Machine-learning estimates, not calculations

Crystal	Functional	Remark	Work of separation W_sep [J/m2]
Mo3Ga (110) (Pm-3n) on top of strontium pyrotantalate (010) (Cmcm)	estimated r²SCAN+rVV10	this method failed a lab check: work of separation	1.69